Approximate values from a learned model for possibly hypothetical materials.

At the ML-r2SCAN+rVV10 with HSE06 band edges level, the β-TeO3(10-11)/trigonal HfSe2(0001) heterojunction shows a valence band offset Ev(TeO3) − Ev(HfSe2) of -2.7 eV.

According to ML-r2SCAN+rVV10 with HSE06 band edges, Pna21 ZnSiN2(010) on R-3m Sb2Te2Se(0001) has a valence band offset Ev(ZnSiN2) − Ev(Sb2Te2Se) of -1.8 eV.

According to ML-r2SCAN+rVV10 with HSE06 band edges, the hexagonal GaS(0001)/tetragonal HfO2(100) heterojunction, fit 3 has a valence band offset Ev(GaS) − Ev(HfO2) of 0.7 eV.

According to ML-r2SCAN+rVV10 with HSE06 band edges, the orthorhombic Si2CN4(100)/ε-GaSe(0001) heterojunction has a valence band offset Ev(Si2CN4) − Ev(GaSe) of -1.6 eV.

According to ML-r2SCAN+rVV10 with HSE06 band edges, the tetragonal InGaP2(100) [zincblende (110)]/tetragonal BAsO4(100) heterojunction has a valence band offset Ev(InGaP2) − Ev(BAsO4) of 5.3 eV.

At the ML-r2SCAN+rVV10 with HSE06 band edges level, the tetragonal Ba2ZnN2(110)/monoclinic As2Se3(010) heterojunction shows a valence band offset Ev(Ba2ZnN2) − Ev(As2Se3) of 0.5 eV.

According to ML-r2SCAN+rVV10 with HSE06 band edges, Fm-3m ZrO2(110) on I-42d ZnGeP2(110) has a valence band offset Ev(ZrO2) − Ev(ZnGeP2) of -3.1 eV.

According to ML-r2SCAN+rVV10 with HSE06 band edges, the cubic Rb3AuO(100)/α-GaGeTe(0001) heterojunction has a valence band offset Ev(Rb3AuO) − Ev(GaGeTe) of 0.1 eV.

According to ML-r2SCAN+rVV10 with HSE06 band edges, Fd-3m Ge(110) on Fm-3m Mg2Ge(110) has a valence band offset Ev(Ge) − Ev(Mg2Ge) of 0.3 eV.

At the ML-r2SCAN+rVV10 with HSE06 band edges level, the hexagonal CaIn2P2(10-10)/orthorhombic Ag3PS4(010) heterojunction shows a valence band offset Ev(CaIn2P2) − Ev(Ag3PS4) of 2.0 eV.

According to ML-r2SCAN+rVV10 with HSE06 band edges, the tetragonal SnF4(001)/orthorhombic Mg2SiO4(101) heterojunction has a valence band offset Ev(SnF4) − Ev(Mg2SiO4) of -4.0 eV.

According to ML-r2SCAN+rVV10 with HSE06 band edges, Fm-3m LiCl(100) on Fm-3m ThO2(111) has a valence band offset Ev(LiCl) − Ev(ThO2) of -0.5 eV.

According to ML-r2SCAN+rVV10 with HSE06 band edges, the tetragonal KN3(112)/hexagonal MoTe2(0001) heterojunction has a valence band offset Ev(KN3) − Ev(MoTe2) of -0.7 eV.

According to ML-r2SCAN+rVV10 with HSE06 band edges, the cubic KBr(100)/rhombohedral CaPtF6(11-20) heterojunction has a valence band offset Ev(KBr) − Ev(CaPtF6) of 1.7 eV.

At the ML-r2SCAN+rVV10 with HSE06 band edges level, the tetragonal HgCdTe2(001) [zincblende (100)]/rhombohedral KHoS2(0001) heterojunction (remark: 4f levels left out) shows a valence band offset Ev(HgCdTe2) − Ev(KHoS2) of -0.1 eV.

At the ML-r2SCAN+rVV10 with HSE06 band edges level, the cubic CdS(111)A/hexagonal BaNiO3(10-10) heterojunction shows a valence band offset Ev(CdS) − Ev(BaNiO3) of 1.4 eV.

At the ML-r2SCAN+rVV10 with HSE06 band edges level, the trigonal SrMg2Sb2(10-11)/trigonal La2O3(0001) heterojunction, fit 4 shows a valence band offset Ev(SrMg2Sb2) − Ev(La2O3) of 3.0 eV.

According to ML-r2SCAN+rVV10 with HSE06 band edges, the tetragonal RbAlF4(100)/tetragonal CuGaS2(101) heterojunction has a valence band offset Ev(RbAlF4) − Ev(CuGaS2) of -5.0 eV.

According to ML-r2SCAN+rVV10 with HSE06 band edges, P4/nmm LaSF(001) on Pm-3m BaZrO3(100) has a valence band offset Ev(LaSF) − Ev(BaZrO3) of 0.1 eV.

At the ML-r2SCAN+rVV10 with HSE06 band edges level, the cubic Ar(100)/InSe(0001) (P6_3/mmc) heterojunction shows a valence band offset Ev(Ar) − Ev(InSe) of -5.3 eV.

According to ML-r2SCAN+rVV10 with HSE06 band edges, the cubic Cs2SnCl6(110)/cubic PbTiO3(110) heterojunction has a valence band offset Ev(Cs2SnCl6) − Ev(PbTiO3) of -2.3 eV.

According to ML-r2SCAN+rVV10 with HSE06 band edges, the cubic AlAs(110)/zinc-blende AlN(110) heterojunction has a valence band offset Ev(AlAs) − Ev(AlN) of 2.2 eV.

At the ML-r2SCAN+rVV10 with HSE06 band edges level, P21/m Y2S3(10-1) on Pca21 CoAsS(120) shows a valence band offset Ev(Y2S3) − Ev(CoAsS) of -0.3 eV.

At the ML-r2SCAN+rVV10 with HSE06 band edges level, the orthorhombic SrBi2Ta2O9(100)/tetragonal SnO2(100) heterojunction, fit 2 shows a valence band offset Ev(SrBi2Ta2O9) − Ev(SnO2) of 0.5 eV.

According to ML-r2SCAN+rVV10 with HSE06 band edges, the tetragonal Zn3P2(100)/hexagonal Al5C3N(0001) heterojunction has a valence band offset Ev(Zn3P2) − Ev(Al5C3N) of 0.9 eV.

According to ML-r2SCAN+rVV10 with HSE06 band edges, the CaFe2O4-type SrIn2O4(100)/cubic CaS(100) heterojunction has a valence band offset Ev(SrIn2O4) − Ev(CaS) of -1.5 eV.

At the ML-r2SCAN+rVV10 with HSE06 band edges level, F-43m InP(110) on R-3m Sb2Te2Se(0001) shows a valence band offset Ev(InP) − Ev(Sb2Te2Se) of -0.4 eV.

At the ML-r2SCAN+rVV10 with HSE06 band edges level, the hexagonal AlN(11-20)/monoclinic HfSe3(001) heterojunction shows a valence band offset Ev(AlN) − Ev(HfSe3) of -0.7 eV.

At the ML-r2SCAN+rVV10 with HSE06 band edges level, the rhombohedral LaCuO2(01-12)/tetragonal CuGaS2(110) heterojunction shows a valence band offset Ev(LaCuO2) − Ev(CuGaS2) of -1.0 eV.

According to ML-r2SCAN+rVV10 with HSE06 band edges, the cubic BaF2(111)/tetragonal InGaSb2(001) [zincblende (100)] heterojunction has a valence band offset Ev(BaF2) − Ev(InGaSb2) of -6.0 eV.

According to ML-r2SCAN+rVV10 with HSE06 band edges, the orthorhombic Sb2S3(100)/rock-salt LiI(100) heterojunction has a valence band offset Ev(Sb2S3) − Ev(LiI) of 0.1 eV.

At the ML-r2SCAN+rVV10 with HSE06 band edges level, the cubic GaSb(111)A/orthorhombic Al4CO4(110) heterojunction shows a valence band offset Ev(GaSb) − Ev(Al4CO4) of 2.9 eV.